Predictions of a model fitted to DFT for materials that may not exist

1. tetragonal BaTiO3 (100) deposited on tetragonal BaHfN2 (001), coincidence cell 2: ML-r2SCAN+rVV10 with HSE06 band edges valence band offset ΔE_v (positive if lower in BaHfN2) -1.37 eV
2. I-43d Sc4C3(100) on P42/mnm SnO2(100): ML-r2SCAN+rVV10 with HSE06 band edges valence band offset ΔE_v (positive if lower in SnO2) 3.70 eV
3. cubic Hf3LiN4(100) slab [Pm-3m, cubic]: ML-r2SCAN meta-GGA work function φ 2.33 eV
4. α-cuprous aluminum tetrachloride: ML-r2SCAN meta-GGA hole effective mass m_h* 12.7 mₑ
5. Sc2Cu2Ag4Hg [P4/mmm], (112) surface: ML-vdW-DF-cx surface energy γ 1.29 J m⁻²
6. rhombohedral PdCoO2 (0001) contact on orthorhombic Sr2Nb2O7 (010), coincidence cell 2: ML-r2SCAN+rVV10 with HSE06 band edges (remark: this method failed a lab check) n-type barrier height 0.07 eV
7. orthorhombic In4PdSr [Cmcm, orthorhombic]: ML-r2SCAN+rVV10 K_0 59 GPa
8. tetragonal Cd2MgTe3 [P4_2/mnm, tetragonal]: ML-r2SCAN+rVV10 K_0 37.3 GPa
9. Ba3CaMg3Si32 [I4mm]: ML-r2SCAN meta-GGA shear modulus μ 48.9 GPa
10. orthorhombic Ba3Ge5Mg4 [P2_12_12_1, orthorhombic]: ML-r2SCAN meta-GGA high-frequency relative permittivity 19.2
11. non-crystalline Ni0.73W0.16Si0.11: ML-r2SCAN meta-GGA (remark: a learned potential made the glass; the modulus is about 15% above a fully relaxed glass's) modulus of elasticity in tension 149 GPa
12. Pt (111)/Ta2C (0001) stack: ML-r2SCAN+rVV10 (remark: this method failed a lab check) separation work 6.13 J m⁻²
13. In2Nb3Cl9 [C2/m]: ML-r2SCAN meta-GGA shear modulus μ 6.5 GPa
14. aluminum silicon hafnium oxynitride glass (Si/(Al+Si+Hf) = 0.34, Hf/(Al+Si+Hf) = 0.19, N/(N+O) = 0.3): ML-r2SCAN+rVV10 (remark: a learned potential made the glass) formation energy -2.59 eV per atom
15. orthorhombic Li5S4Sb(100) slab [Cmc2_1, orthorhombic], from the bulk band edges: ML-r2SCAN meta-GGA ionisation energy 5.35 eV
16. ZrGe2 on a H-terminated diamond (110) substrate: ML-r2SCAN meta-GGA areal energy density of the interface 0.38 J m⁻²
17. PrZn [P63/mmc], (10-12) surface: ML-r2SCAN meta-GGA DFT-r2SCAN CH3 adsorption energy 0.09 eV
18. cubic Cu2Ge4O(111) slab [Fd-3m, cubic]: ML-RPBE *CO adsorption energy ΔE from RPBE -0.44 eV
19. InGaSb (In content 62.5%)–InAlSb (In content 25%) heterointerface grown on In0.5Al0.5Sb(001): ML-HSE06 + SOC (remark: this method failed a lab check) valence band offset ΔE_v (positive if lower in In0.25Al0.75Sb) 0.30 eV
20. monoclinic In2MoO6(010) slab [C2/m, monoclinic], from the bulk band edges: ML-HSE06 hybrid DFT ionisation energy 7.77 eV
21. ScMgAuGeTe4 [P31]: ML-r2SCAN meta-GGA predicted energy band gap 0.75 eV
22. InAlN (In content 31.25%)–InAlN (In content 25%) heterointerface grown on ZnO(0001): ML-HSE06 + SOC (remark: this method failed a lab check) conduction band offset ΔE_c (positive if lower in In0.3125Al0.6875N) 0.27 eV
23. trigonal Ca2F28Hg3Ir3 [P-3m1, trigonal]: ML-r2SCAN meta-GGA K_0 20.3 GPa
24. tetragonal Pd3Ti5(113) slab [P4/mmm, tetragonal]: ML-r2SCAN meta-GGA work function φ 3.98 eV